Neither calculated nor measured, every value below is a machine-learned model's estimate of what the named method would find. Some random noise has been added.

Turning to the vacancy-centred N2Mg2V cluster in diamond-cubic Ge (No. 227), the surrogate HSE06 hybrid DFT total binding energy (fully separated minus clustered, neutral charge states throughout) amounts to 4.6 eV.
With surrogate HSE06 hybrid DFT, the incremental binding energy (separate cluster and interstitial minus the combined complex, all neutral) for an interstitial vanadium atom added to a vacancy decorated with three Be on adjacent substitutional sites in Ge is 2.2 eV.
The total complex binding energy (summed formation energies of the neutral constituents minus that of the neutral cluster) for a complex of one vacancy and one S and three As on adjoining lattice sites in diamond cubic Si (Fd-3m), according to surrogate HSE06 hybrid DFT, is 8.4 eV.
The predicted binding energy (positive if they attract) (between neutral defects) for a defect pair of a vanadium dopant on a Ge site and a Pd dopant on a Ge site in zinc-blende Si0.5Ge0.5 (an ordered alloy), using surrogate HSE06 hybrid DFT, is 1.21 eV.
The sequential binding energy (energy with which the preformed neutral cluster holds one further neutral interstitial) obtained with surrogate HSE06 hybrid DFT for diamond-cubic Ge (Fd-3m) containing interstitial gold attached to the Ga4V cluster is 4.58 eV.
Modelling a complex of one vacancy and three Zn and one Te on adjoining lattice sites in diamond cubic Si (Fd$\bar{3}$m, no. 227) with surrogate HSE06 hybrid DFT, one finds that the cluster binding energy (isolated neutral vacancy and dopants minus the neutral cluster) is 8.23 eV.
In this work, the pair binding energy (positive means attraction) for neutral pair from neutral constituents for nickel on the germanium site adjacent to nickel on the silicon site in zinc-blende SiGe (ordered arrangement of the alloy atoms) at the surrogate HSE06 hybrid DFT level is 0.38 eV.
This section concerns Mo on Si's site next to interstitial Ta in diamond cubic Si (Fd-3m), whose association energy (neutral pair from neutral constituents, energy cost of separating the pair) in surrogate HSE06 hybrid DFT is 2.7 eV.
For interstitial molybdenum added to the vacancy-dopant cluster S4V in diamond cubic Si (Fd-3m), we find the surrogate HSE06 hybrid DFT capture energy (drop in energy on adding one neutral interstitial to the neutral cluster) to be 0.6 eV.
The binding energy (positive if they attract) (between neutral defects) for the Ga–Zr complex (Ga(Ge)–Zr(Ge)) in zinc-blende SiGe (an ordered alloy), according to surrogate HSE06 hybrid DFT, is 0.6 eV.
The surrogate HSE06 hybrid DFT prediction for the neutral-interstitial binding energy of the complex formed when one vanadium atom in an interstitial position joins a complex of one vacancy and four Bi on adjoining lattice sites in diamond cubic Si (Fd-3m) is about 0.6 eV.
Within surrogate HSE06 hybrid DFT, the cluster binding energy (isolated neutral vacancy and dopants minus the neutral cluster) for a complex of one vacancy and three Sn and one In on adjoining lattice sites in Ge comes to 3.17 eV.
As for a F–B defect pair (F_i–B_Ge) in α-Ge, the E_b for neutral defects (positive = bound) with surrogate HSE06 hybrid DFT comes out at about 0.6 eV.
